monoclinic NaMn6VF20 (space group C2/c) / ML-HSE / estimated minimum direct energy gap 1.48 eV
SrCa3Cu6Pd (space group Cmcm) / ML-r²SCAN / spin polarization ratio at the Fermi energy (absolute value) 3.3 %
rhombohedral Hf2ZrS2 (space group R-3m) / ML-r2SCAN+rVV10 / worst-axis resistivity scaling figure of merit ρ0 × λ 35.4 ×10⁻¹⁶ Ω m²
trigonal YSi5 (space group P-3m1) / ML-r²SCAN / ΘD 483 K